Estimates, from a fitted model

Columns: ML-estimated average atomic volume [Å³]; ML-estimated θ_D [K]; ML-estimated modulus of compression [GPa]
K3Ru0.06Ir1.94O6 15.49 287 87
Zn2SrCs3Sb3 37.5 154 20.9
NiMoO3F2 (P21/m) 12.74 388 75
ScSn 23.2 308 71
Ti0.98P0.02O2 10.80 729 206
FeZnNa2Cl7 24.3 211 21.0
InC8BrO8 16.13 231 14.4
CoCaB3O7 8.71 780 177
WNiDyLiO6 10.81 435 148
Li0.25Na0.75ReO4 14.13 251 28.9
AsSi2 20.5 397 55
KLi2SbS4 23.8 243 23.6
RbHoCdTe3 (Cmcm) 35.2 145 21.0
AuOs2Sb2 18.88 230 151
Na9Ga3Si12O32F2 13.07 504 64
CuCaAlGe2O9 13.25 429 80